Estimates, from a fitted model

compound | ML-estimated band gap energy [eV]
Nd3.7Y0.3Se3O4: 1.87
K3SmTe3: 2.14
AsCd3ClS4: 2.57
Ca0.96Ba0.04S3: 2.50
LiScSiGe0.04O3.96: 6.62
Ta0.94Sb0.06Cu3S4: 2.75
Er3Be2S3Br7: 4.01
O4S4Tb4Ti: 0.97
Ne0.95Cs0.05: 17.00
CaTi2V2O10: 2.46
Ba0.2Sr4.8Ge8O21: 4.54
NiS0.92Se0.08 (P6_3/mmc, #194): 0.29
AsGeNa: 0.89
KO5TiV (Pna2_1, #33): 2.45
AlLaO6W: 3.92
TlIn0.99Ga0.01Se2: 1.28
Ga0.5Bi0.5V4Se8: 0.17
ScPdSb0.95P0.05: 0.24
Cu2MnGe0.97Sn0.03Se4: 1.54
HoOScSe2: 1.62
BaP1.95I0.05F12: 9.15
Ba0.08Eu0.92S: 1.75
AlBa2SmTe5: 1.42
AgSe: 0.82
P2Se3O12: 4.87
K0.02Na0.98Fe5O8: 1.99
BBr2Mg2NaO3 (R32, #155): 6.57
CdSi0.1O1.9H0.24: 2.94
Cs2GeBr0.4F5.6: 6.14
Cl3MoO6Pr3: 3.05
Mn0.5Cd0.5I2: 3.42
LiSi1.9Sn0.1N3 (Cmc2_1, #36): 5.49